Machine-learning estimates, not calculations

At the estimated r²SCAN+rVV10 level, magnesium(10-10) (P6_3/mmc) on top of tantalum oxynitride (100) (P2_1/c) (remark: this method failed a lab check: work of separation) shows a work of separation (WoS) of 1.5 J m-2.
According to estimated r²SCAN+rVV10, Pm-3m RuAl(111) on P6/mmm LaZn5(0001) has a work of separation (WoS) of 4.15 J m-2.
According to estimated r²SCAN+rVV10, P-6m2 WC(10-10) on P6/mmm VB2(10-12) has a work of separation (WoS) of 4.15 J m-2.
At the estimated r²SCAN+rVV10 level, rubidium iodate (11-20) (R3m) on top of magnesium aluminate (110) (Fd-3m) shows a work of separation (WoS) of 1.02 J m-2.
According to estimated r²SCAN+rVV10, P-1 HfZrO4(001) [baddeleyite (001)] on R-3c TeO3(01-12) has a work of separation (WoS) of 3.35 J m-2.
According to estimated r²SCAN+rVV10, Im-3m W(110) on R-3m CsICl2(10-11) (remark: this method failed a lab check: work of separation) has a work of separation (WoS) of 1.98 J m-2.
According to estimated r²SCAN+rVV10, Fd-3m ZrW2(110) on I-42d ZnGeP2(110) (remark: this method failed a lab check: work of separation) has a work of separation (WoS) of 4.06 J m-2.
According to estimated r²SCAN+rVV10, palladium silicide (10-10) (P-62m) on top of HoTl(110) (Pm-3m) has a work of separation (WoS) of 2.72 J m-2.
At the estimated r²SCAN+rVV10 level, MgAg(111) (Pm-3m) on top of YGe3(001) (Cmcm) shows a work of separation (WoS) of 1.76 J m-2.
At the estimated r²SCAN+rVV10 level, beryllium sulfide (110) (F-43m) on top of InGaP2(112) (P-4m2) [zincblende (110)] shows a work of separation (WoS) of 0.24 J m-2.
According to estimated r²SCAN+rVV10, potassium chloride (100) (Fm-3m) on top of Cu2ZnSiTe4(001) (I-42m) has a work of separation (WoS) of 0.33 J m-2.
At the estimated r²SCAN+rVV10 level, tantalum dioxide (100) (P4_2/mnm) on top of Pd20Te7(11-20) (R-3) shows a work of separation (WoS) of 0.73 J m-2.
According to estimated r²SCAN+rVV10, Pm-3m AuZn(100) on Fm-3m ZrB12(110) has a work of separation (WoS) of 3.04 J m-2.
At the estimated r²SCAN+rVV10 level, YZn(111) (Pm-3m) on top of Y5Si3(0001) (P6_3/mcm) shows a work of separation (WoS) of 2.58 J m-2.
At the estimated r²SCAN+rVV10 level, a cerium(111)/potassium bromide (001) stack (remark: this method failed a lab check: a work of adhesion's change between two substrates) shows an interfacial cleavage energy of 0.43 J m-2.
At the estimated r²SCAN+rVV10 level, Pt2Ge3(100) (Pnma) on top of Ta3B2(100) (P4/mbm) shows a work of separation (WoS) of 5.85 J m-2.